Estimated by a model fitted to DFT

The tungsten–nickel complex (W_Hf–Niᵢ) in m-HfO₂ was studied in ML-estimated DFT-HSE06 (remark: shallow levels aren't counted), where its transition level above valence band (+3/+2) equals 2.34 eV.